Task: estimate the ML-r²SCAN+rVV10 with HSE06 band edges result for a LiI(100)/YCuO2(11-22) heterostructure.
Answer: VBO (LiI − YCuO2) -0.24 eV

Task: estimate the ML-r²SCAN+rVV10 with HSE06 band edges result for a BAs(110)/AlSb(110) heterostructure.
Answer: VBO (BAs − AlSb) 0.29 eV

Task: estimate the ML-r²SCAN+rVV10 with HSE06 band edges result for Fdd2 Ba3P4(010) on Pbca PdSe2(001).
Answer: VBO (Ba3P4 − PdSe2) -0.06 eV

Task: estimate the ML-r²SCAN+rVV10 with HSE06 band edges result for a TiPtSn(110)/ZnAl2O4(110) heterostructure, coincidence cell 2.
Answer: VBO (TiPtSn − ZnAl2O4) 3.30 eV

Task: estimate the ML-r²SCAN+rVV10 with HSE06 band edges result for a SrS2(100)/LaBr3(10-11) heterostructure.
Answer: VBO (SrS2 − LaBr3) 2.38 eV

Task: estimate the ML-r²SCAN+rVV10 with HSE06 band edges result for Pnma YF3(010) on P31c Si3N4(10-10).
Answer: VBO (YF3 − Si3N4) -4.61 eV

Task: estimate the ML-r²SCAN+rVV10 with HSE06 band edges result for a tetragonal ZrO2(100)/Sr3SiO(100) heterostructure.
Answer: VBO (ZrO2 − Sr3SiO) -4.72 eV

Task: estimate the ML-r²SCAN+rVV10 with HSE06 band edges result for a BaO(100)/ZnO(11-20) heterostructure.
Answer: VBO (BaO − ZnO) 0.15 eV

Task: estimate the ML-r²SCAN+rVV10 with HSE06 band edges result for a LaFeO3(100)/BPO4(100) heterostructure.
Answer: VBO (LaFeO3 − BPO4) 2.16 eV

Task: estimate the ML-r²SCAN+rVV10 with HSE06 band edges result for a BeTe(110)/Ta2O5(110) heterostructure.
Answer: VBO (BeTe − Ta2O5) 3.39 eV

Q: What does ML-r²SCAN+rVV10 with HSE06 band edges give for I4/mcm SrS2(112) on F-43m SiC(100), fit 2?
A: The VBO (SrS2 − SiC) is 0.64 eV.

Q: What does ML-r²SCAN+rVV10 with HSE06 band edges give for Fm-3m KH(100) on C2/c GdNbO4(110) (remark: 4f levels left out)?
A: The VBO (KH − GdNbO4) is 1.24 eV.

Q: What does ML-r²SCAN+rVV10 with HSE06 band edges give for a Rb2PtCl6(111)/Ge3N4(10-10) heterostructure?
A: The VBO (Rb2PtCl6 − Ge3N4) is -1.44 eV.

Task: estimate the ML-r²SCAN+rVV10 with HSE06 band edges result for a BaMg2Sb2(0001)/Bi2MoO6(100) heterostructure.
Answer: VBO (BaMg2Sb2 − Bi2MoO6) 2.87 eV

Task: estimate the ML-r²SCAN+rVV10 with HSE06 band edges result for Fm-3m CeO2(111) on R-3 Ba2BiSbO6(01-12).
Answer: VBO (CeO2 − Ba2BiSbO6) -2.16 eV

Task: estimate the ML-r²SCAN+rVV10 with HSE06 band edges result for R-3m RbSmSe2(10-14) on P63/mmc Li3P(0001) (remark: 4f levels left out).
Answer: VBO (RbSmSe2 − Li3P) -1.12 eV

Task: estimate the ML-r²SCAN+rVV10 with HSE06 band edges result for I4/mcm BaTe2(112) on I-42d CuAlTe2(110).
Answer: VBO (BaTe2 − CuAlTe2) 0.14 eV

Q: What does ML-r²SCAN+rVV10 with HSE06 band edges give for a Pb2O3(100)/TaON(100) heterostructure?
A: The VBO (Pb2O3 − TaON) is 0.26 eV.

Task: estimate the ML-r²SCAN+rVV10 with HSE06 band edges result for Fddd Sc2Se3(001) on F-43m BeTe(110).
Answer: VBO (Sc2Se3 − BeTe) -0.46 eV

Task: estimate the ML-r²SCAN+rVV10 with HSE06 band edges result for a MgO(100)/monoclinic BiVO4(010) heterostructure.
Answer: VBO (MgO − BiVO4) 0.30 eV

Q: What does ML-r²SCAN+rVV10 with HSE06 band edges give for an InGaP2(100) [zincblende (110)]/SnF4(001) heterostructure, coincidence cell 2?
A: The VBO (InGaP2 − SnF4) is 5.21 eV.

Q: What does ML-r²SCAN+rVV10 with HSE06 band edges give for a NiO(100)/LiO(0001) heterostructure?
A: The VBO (NiO − LiO) is -0.52 eV.

Q: What does ML-r²SCAN+rVV10 with HSE06 band edges give for a Bi2S3(100)/TiS2(0001) heterostructure?
A: The VBO (Bi2S3 − TiS2) is -0.23 eV.

Task: estimate the ML-r²SCAN+rVV10 with HSE06 band edges result for a Rb2Se(110)/LaN(100) heterostructure.
Answer: VBO (Rb2Se − LaN) -1.30 eV

Task: estimate the ML-r²SCAN+rVV10 with HSE06 band edges result for a hexagonal CdS(11-20)/BaSiF6(10-10) heterostructure.
Answer: VBO (CdS − BaSiF6) 4.03 eV

Q: What does ML-r²SCAN+rVV10 with HSE06 band edges give for a SrCaGe(100)/RuSe2(100) heterostructure?
A: The VBO (SrCaGe − RuSe2) is 1.08 eV.

Q: What does ML-r²SCAN+rVV10 with HSE06 band edges give for a hexagonal MoTe2(0001)/ScAlN2(110) [wurtzite (10-10)] heterostructure, coincidence cell 4?
A: The VBO (MoTe2 − ScAlN2) is 0.29 eV.

Task: estimate the ML-r²SCAN+rVV10 with HSE06 band edges result for Pm-3m CsAu(100) on Pca21 CoAsS(010).
Answer: VBO (CsAu − CoAsS) 0.16 eV

Q: What does ML-r²SCAN+rVV10 with HSE06 band edges give for a RbH(110)/Ta2O5(111) heterostructure?
A: The VBO (RbH − Ta2O5) is 2.11 eV.

Q: What does ML-r²SCAN+rVV10 with HSE06 band edges give for a FeF2(110)/BaPdS2(110) heterostructure?
A: The VBO (FeF2 − BaPdS2) is -0.79 eV.

Q: What does ML-r²SCAN+rVV10 with HSE06 band edges give for a BiInO3(010)/MgF2(100) heterostructure?
A: The VBO (BiInO3 − MgF2) is 3.73 eV.

Q: What does ML-r²SCAN+rVV10 with HSE06 band edges give for P41212 TeO2(110) on F-43m GaAs(110)?
A: The VBO (TeO2 − GaAs) is -1.99 eV.